Machine-learning estimates, not calculations

GeO2, C_i [+2], α-quartz by surrogate r2SCAN => energy barrier for diffusion (excluding formation) 1.19 eV